Machine-learning estimates for materials that may not exist (not simulated directly).

When crystalline Zr₃TiC₄/a-Al₂O₃, interfacial oxygen 4.5 nm⁻² is calculated with ML-r2SCAN (remark: a learned potential made the glass), the work per unit area to separate the interface without relaxation is 2.66 J m-2.

When the (20-1) surface of Rb16Ca7VF32 (P21/m) is calculated with ML-r2SCAN, the specific surface energy is 0.33 J m-2.

We ran ML-HSE06 + SOC on the InGaAs (In fraction 0.5625)/AlGaSb (Al fraction 0.1875) interface, coherently strained to (110)-oriented GaSb (remark: this method failed a lab check) and found that its VBO (first layer relative to the second layer) is -0.40 eV.

We ran ML-r2SCAN on Rh4Ir7Ge6 (Cm) and found that its estimated band gap is 0.00 eV.

When hexagonal Zr₂Ta₆O₁₉(101̄2) surface (P6₃/mcm) (from the bulk band edges) is calculated with ML-HSE06, the E_vac − E_VBM is 8.21 eV.

When tetragonal GaTiSbO₆ (P4̄2₁m) is calculated with ML-r²SCAN+U and HSE06, the ε_inf is 4.53.

We ran ML-r²SCAN with HSE06 band edges on a nitrogen substitutional on oxygen (N_{O}) in tetragonal BiVO₄ (bismuth vanadate) (I4₁/amd) (in the growth that favours it most) (remark: further charges may be stable) and found that its defect formation enthalpy with the Fermi energy at midgap is 2.82 eV.

We ran ML-r²SCAN with HSE06 band edges on C on O's site in YOF (R-3m) (remark: further charges may be stable) and found that its trap level E_t − E_v (0/-) is 3.54 eV.

When MgCo2I8 (C2/m) is calculated with ML-r²SCAN+U+rVV10, the average electron effective mass is 6.1 m0.

When orthorhombic La₂AlSi (Pmc2₁) is calculated with ML-r2SCAN, the bulk modulus is 58 GPa.

When monoclinic CaP₂O₆ (calcium metaphosphate) (P2₁/c) is calculated with ML-r2SCAN, the ε_inf is 2.51.

We ran ML-r2SCAN on a dilute Ag impurity in cubic Nb (niobium) (Fm3̄m) and found that its E_sol relative to the pure solute element is 0.68 eV.

When hexagonal Y₂Mo₃N₆ (P6₃/mcm) is calculated with ML-r2SCAN, the E_f is -1.15 eV atom⁻¹.

We ran ML-r2SCAN on a (110) slab of cubic MgTiF₆ (magnesium hexafluorotitanate) (Fm3̄m) and found that its E_vac − E_VBM is 10.08 eV.

When a lithium substitutional on strontium (LiSr) in monoclinic strontium aluminate is calculated with ML-HSE06 (remark: further charges may be stable), the trap level E_t − E_v (0/-) is 0.81 eV.

When LiNb12Si3Pd2 (P4/mcc) is calculated with ML-r2SCAN, the estimated band gap is 0.00 eV.

We ran ML-r2SCAN on hexagonal Hf₄GeC₂S (P6̄m2) and found that its bulk modulus is 173 GPa.

We ran ML-r²SCAN, quasi-harmonic to first order on orthorhombic CaMn₂B₆ (Immm) and found that its r2SCAN-calculated average linear thermal expansivity at room temperature is 7.3 ppm/°C.

We ran ML-r²SCAN with hybrid band edges on amorphous Sc2O3 on InAs (remark: a learned potential made the glass; this method failed a lab check) and found that its CBO (insulator relative to the semiconductor) is 3.30 eV.

When orthorhombic Sm₂SSe₂ (Immm) is calculated with ML-r²SCAN+rVV10, the average electron effective mass is 0.45 m0.

We ran ML-r2SCAN on Al–La–O glass (31.6 at.% Al, 8.4 at.% La and 60 at.% O) (remark: a learned potential made the glass) and found that its zero-frequency dielectric constant is 12.1.

We ran ML-r²SCAN+rVV10 on the yttrium(101̄0)/1L-GaSe contact and found that its energy per unit area to separate the interface into unrelaxed slabs is 5.49 J m-2.

We ran ML-r2SCAN on triclinic C₁₄H₁₉N₇ (P1̄) and found that its static k value is 3.82.

We ran ML-r²SCAN+rVV10 on the indium(101)/1L-PtTe₂ contact and found that its energy per unit area to separate the interface into unrelaxed slabs is 0.57 J m-2.